Q: What does ML-r²SCAN with HSE06 band edges give for the ErH2/InP (001) interface (remark: this method failed a lab check; 4f levels left out)?
A: The n-type barrier height is 0.05 eV.

Task: estimate the ML-r²SCAN with HSE06 band edges result for Sc5Si3 on c-BN(001) (remark: this method failed a lab check).
Answer: n-type barrier height 3.20 eV

Q: What does ML-r²SCAN with HSE06 band edges give for the Ti2Ga3/Si (111) interface (remark: this method failed a lab check)?
A: The n-type barrier height is 0.36 eV.

Task: estimate the ML-r²SCAN with HSE06 band edges result for the Ga/diamond (001) interface (remark: this method failed a lab check).
Answer: n-type barrier height 4.68 eV

Q: What does ML-r²SCAN with HSE06 band edges give for the HfRh3/BP (001) interface (remark: this method failed a lab check)?
A: The n-type barrier height is 1.25 eV.

Q: What does ML-r²SCAN with HSE06 band edges give for the VRh/Si (001) interface (remark: this method failed a lab check)?
A: The n-type barrier height is 0.55 eV.

Q: What does ML-r²SCAN with HSE06 band edges give for the LaGe/CdS (10-10) interface (remark: this method failed a lab check)?
A: The n-type barrier height is -0.21 eV.

Task: estimate the ML-r²SCAN with HSE06 band edges result for the ScRu/Si (001) interface, with Au segregation (remark: this method failed a lab check).
Answer: n-type barrier height 0.31 eV

Q: What does ML-r²SCAN with HSE06 band edges give for the ErPt2/InGaP2 (001) interface (remark: this method failed a lab check; 4f levels left out)?
A: The n-type barrier height is 0.62 eV.

Q: What does ML-r²SCAN with HSE06 band edges give for the La2Ni3/AlGaN2 (10-10) interface (remark: this method failed a lab check)?
A: The n-type barrier height is 1.94 eV.

Task: estimate the ML-r²SCAN with HSE06 band edges result for AuCu3 on In2AsP(001) (remark: this method failed a lab check).
Answer: n-type barrier height 0.03 eV

Task: estimate the ML-r²SCAN with HSE06 band edges result for the V3Pt/Si (111) interface, with P segregation (remark: this method failed a lab check).
Answer: n-type barrier height 0.50 eV